Approximate values: calculated results with some random noise added.

Density functional theory with approximate hybrid DFT (HSE06) puts the energy relative to the main interface site (in place of Ge, in the interior of Ge) for Ge on (001)-oriented Si₀.₂₅Ge₀.₇₅ with Sn occupying Ge or Si lattice sites at the interface (1.59×10¹⁴/cm²) (remark: the alloy is an ordered stand-in) at 0.02 eV.
Entry for substitutional C on Ge or Si sites at the Si₀.₅Ge₀.₅/Ge(001) interface (1.55×10¹⁴/cm²) (remark: the alloy is an ordered stand-in): approximate DFT (r2SCAN) energy relative to the main interface site (in place of Si, in the interior of Si0.5Ge0.5) = about 0.1 eV.
Result for interfacial Cd occupying Ga or In lattice sites in the In₀.₅Ga₀.₅P/GaAs(001) heterostructure (1.56×10¹⁴/cm²), approximate DFT (r2SCAN) level, energy relative to the main interface site (in place of Ga, in the second atomic layer of GaAs): 0.05 eV.
The approximate DFT (r2SCAN) value of the energy relative to the main interface site (in place of Si, in the third atomic layer of Si) for substitutional Sb on Ge or Si sites at the Si₀.₅Ge₀.₅/Si(110) interface (1.19×10¹⁴/cm²) (remark: the alloy is an ordered stand-in) is about -0.03 eV.
Property: energy relative to the main interface site (in place of As, in the interior of In0.5Al0.5As); system: Sb in place of As at the interface of In0.5Al0.5As on In0.5Ga0.5As(001) (1.44×10¹⁴ per cm²); approximate DFT (r2SCAN) value: about 0.2 eV.
Our approximate hybrid DFT (HSE06) estimate of the energy relative to the main interface site (in place of Al, in the interior of Al0.25Ga0.75As) for interfacial B occupying Al or Ga lattice sites in the Al₀.₂₅Ga₀.₇₅As/GaAs(001) heterostructure (1.56×10¹⁴/cm²) is 0.02 eV.
Density functional theory with approximate DFT (r2SCAN) puts the energy relative to the main interface site (in place of As, in the interior of Al0.25Ga0.75As) for substitutional N on the As site at the Al₀.₂₅Ga₀.₇₅As/GaAs(001) interface (1.56×10¹⁴/cm²) at 0.04 eV.
Applied to interfacial B occupying Al or Ga lattice sites in the Al₀.₂₅Ga₀.₇₅N/GaN(0001) heterostructure (2.85×10¹⁴/cm²), approximate hybrid DFT (HSE06) gives the energy relative to the main interface site (in place of Ga, in the first atomic layer of GaN) as about -0.01 eV.
At the approximate DFT (r2SCAN) level, the energy relative to the main interface site (in place of P, in the sixth atomic layer of InP) for interfacial S occupying As or P lattice sites in the In₀.₅Ga₀.₅As/InP(001) heterostructure (1.43×10¹⁴/cm²) is 0.05 eV.
For substitutional In on Ge or Si sites at the Si₀.₅Ge₀.₅/Si(110) interface (1.19×10¹⁴/cm²) (remark: the alloy is an ordered stand-in), the energy relative to the main interface site (in place of Ge, in the first atomic layer of Si0.5Ge0.5) at the approximate DFT (r2SCAN) level of theory is about 0.03 eV.
The energy relative to the main interface site (in place of In, in the interior of In0.5Ga0.5P) that approximate hybrid DFT (HSE06) assigns to interfacial Si occupying Ga or In lattice sites in the In₀.₅Ga₀.₅P/GaAs(001) heterostructure (1.56×10¹⁴/cm²) is about -0.10 eV.
Approximate DFT (r2SCAN) predicts the energy relative to the main interface site (as an interstitial, in the interior of Ge) for the oxygen interstitial defect at the interface formed by GaAs on the (001) face of germanium (1.55×10¹⁴/cm²) (remark: a nearly equal site gives another shift) to be 0.0 eV.
For the energy relative to the main interface site (as an interstitial, in the interior of Si0.75Ge0.25) for the lithium interstitial defect at the interface formed by Si₀.₇₅Ge₀.₂₅ on the (110) face of silicon (1.19×10¹⁴/cm²) (remark: the alloy is an ordered stand-in), the approximate hybrid DFT (HSE06) value is 0.0 eV.
Approximate DFT (r2SCAN) puts the energy relative to the main interface site (in place of Ge, in the second atomic layer of Ge) for Cu as an interstitial at the interface of Ge on Si(111) (1.95×10¹⁴ per cm²) (remark: another sort of site lies lower) at -0.5 eV.
Estimated energy relative to the main interface site (in place of Ge, in the second atomic layer of Ge) for Cu as an interstitial at the interface of Ge on Si0.25Ge0.75(001) (1.59×10¹⁴ per cm²) (remark: another sort of site lies lower; the alloy is an ordered stand-in) (approximate DFT (r2SCAN)): about -0.5 eV.
The approximate DFT (r2SCAN) number for the energy relative to the main interface site (in place of As, in the second atomic layer of Al0.5Ga0.5As) of substitutional Se on the As site at the Al₀.₅Ga₀.₅As/GaAs(001) interface (1.56×10¹⁴/cm²) is about -0.04 eV.
If you need the energy relative to the main interface site (in place of Ge, in the interior of Ge) for zinc occupying the germanium site at the interface of GaAs grown on (110)-oriented germanium (1.46×10¹⁴/cm²), approximate hybrid DFT (HSE06) gives about 0.2 eV.
